Task: estimate the ML-r2SCAN result for Ge4SiO4Te2S4 (space group I-4).
Answer: estimated electronic band gap 2.55 eV